Crystal  Theory  Remark  Hole barrier from the first layer into the second [eV]
MgSTe (Te fraction 0.375)/Zn0.125Cd0.5625Mg0.3125Se, pseudomorphic on ZnTe(001)  ML-HSE06 + SOC  this method failed a lab check  0.18
SiGe (Ge fraction 0.3125)/In0.125Ga0.875As0.875P0.125, pseudomorphic on Si0.5Ge0.5(001)  ML-HSE06 + SOC  this method failed a lab check  -0.09
InGaP (In fraction 0.5)/Al0.5Ga0.5As0.25Sb0.75, pseudomorphic on InP(001)  ML-HSE06 + SOC  this method failed a lab check  -0.70
ZnCdS (Zn fraction 0.625)/AlP, pseudomorphic on Zn0.625Cd0.375S(001)  ML-HSE06 + SOC  this method failed a lab check  -0.67
InGaP (In fraction 0.1875)/Si, pseudomorphic on Ge(001)  ML-HSE06 + SOC  this method failed a lab check  -0.21
In0.6875Ga0.3125As0.75P0.25/HgZnSe (Hg fraction 0.5), pseudomorphic on GaAs(001)  ML-HSE06 + SOC  this method failed a lab check  0.43
HgCdTe (Hg fraction 0.4375)/HgMgTe (Hg fraction 0.5625), pseudomorphic on CdTe(001)  ML-HSE06 + SOC  this method failed a lab check  0.21
In0.5625Al0.0625Ga0.375As/Al0.5625Ga0.4375As0.375Sb0.625, pseudomorphic on Zn0.375Cd0.625Se(001)  ML-HSE06 + SOC  this method failed a lab check  -0.29
In0.1875Al0.5625Ga0.25As0.875P0.125/In0.1875Al0.8125As0.3125P0.6875, pseudomorphic on InP(001)  ML-HSE06 + SOC  this method failed a lab check  0.25
Zn0.5625Mg0.4375S0.5Se0.5/In0.0625Al0.625Ga0.3125As, pseudomorphic on GaAs(110)  ML-HSE06 + SOC  this method failed a lab check  -1.44
InAsP (P fraction 0.8125)/In0.125Al0.875As0.5625Sb0.4375, pseudomorphic on GaAs(001)  ML-HSE06 + SOC  this method failed a lab check  -0.43
In0.5Al0.0625Ga0.4375As/Zn0.3125Mg0.6875S0.5Se0.5, pseudomorphic on GaAs(110)  ML-HSE06 + SOC  this method failed a lab check  2.01